Machine-learning estimates.

[ML-r2SCAN+U] monoclinic CsMoP2O7 (P21/c), neutral vacant molybdenum site, Mo-rich: ΔEf = 4.0 eV
[ML-r2SCAN+rVV10 with HSE06 band edges] monolayer PdSe2/IrTe2 interface (remark: this method failed a lab check): n-SBH = 1.2 eV
[ML-r²SCAN] BaCa8Zn12Pd3 (Pmmm): formation energy per atom = -0.4 eV atom⁻¹
[ML-r²SCAN] orthorhombic Ti5GeSi2 (Fmmm), (1 1 1) surface plane: surface energy = 2.1 J/m²
[ML-r2SCAN+rVV10] monoclinic NdSI (P21/c), (0 1 0) surface plane, from the bulk band edges (remark: 4f levels left out): ionization potential = 6.5 eV
[ML-HSE06] amorphous Sc43Al34Si23 oxide (remark: a learned potential made the glass): predicted bandgap with tail states = 5.4 eV
[an ML model of a dielectric-dependent hybrid+SOC] β-Al0.25In0.25Ga1.5O3/β-(AlxGa1−x)2O3 (x = 0.625) heterostructure grown on β-Ga2O3(−201) (remark: this method failed a lab check): VBM of the first layer relative to the second layer = 0.4 eV
[ML-r2SCAN+rVV10 with HSE06 band edges] monoclinic BaP3 (C2/m), selenium-for-phosphorus substitution, in the growth that favours it most (remark: further charges may be stable): midgap formation energy = 1.5 eV
[ML-r2SCAN+rVV10 with HSE06 band edges] ZnF2(100)/BaSnO3(100): VBM of the film relative to the substrate = -1.7 eV
[ML-r²SCAN] orthorhombic Sr4Mn2SnC5 (Cmcm): electrical resistivity at 300 K = 73 micro-ohm cm
[ML-HSE06] triclinic Er6RuBr10 (P-1), (0 1 0) surface plane, from the bulk band edges (remark: 4f levels left out): ionization potential = 4.2 eV
[ML-r²SCAN] a-Ti0.6Co0.31P0.09 (remark: a learned potential made the glass; the modulus is about 15% above a fully relaxed glass's): modulus of elasticity = 125 GPa